crystal, space group, case, method, remark, result
As2Te3, #166, Cd_{i}, "an ML model of the study of a defect (r²SCAN+rVV10, against HSE06's band edges)", further charges may be stable, ΔHf of the defect at EF = E_VBM + Eg/2 in its most favorable growth limit 1.53 eV
BaSeS3, #167, -, ML-r2SCAN, -, bulk elastic modulus 35.4 GPa